amorphous Ta79Al21 oxide
functional: ML-r²SCAN+rVV10
remark: a learned potential made the glass
Young's modulus: 93 GPa

Pt11Pd5Ni8Zr2 (R-3m)
functional: ML-r2SCAN
plasma frequency: 3.4 eV

(Ti0.86Ge0.11Si0.03)O2 glass
functional: ML-r²SCAN+rVV10
remark: a learned potential made the glass
density: 3.9 g/cm³

NdLiGeO4 (Pnn2)
functional: ML-r2SCAN
electronic permittivity: 3.5

amorphous SiO2/HfO2 with an oxide layer of Ce, at 10.9×10¹⁴ cations/cm²
functional: ML-r2SCAN
remark: a learned potential made the glass; this method failed a lab check; the HfO2 is largely crystalline
threshold shift: -0.49 V

Sn2YO5Cl (P21/c)
functional: ML-HSE06
predicted band gap: 3.8 eV

zircon-type YVO4(100) on top of cubic BP(110)
functional: ML-r²SCAN+rVV10
remark: this method failed a lab check
work of separation: 1.1 J/m²

Tc2WO7(001) surface (I-4m2)
functional: ML-r2SCAN
surface energy: 0.7 J/m2

Au4BaRb2 (Immm)
functional: ML-r2SCAN
shear modulus: 11 GPa

bilayer of RbGeSe3
functional: ML-r²SCAN+rVV10
remark: this method failed a lab check
work of separation: 0.25 J/m²

monolayer α-In2Se3 (tetrahedral In down) on NiAl(110)
functional: ML-r²SCAN+rVV10 with HSE06 band edges
remark: this method failed a lab check
electron barrier: 0.6 eV

Os(0001) contact to ZrSe2 monolayer
functional: ML-r²SCAN+rVV10
unrelaxed work of separation: 1.5 J/m²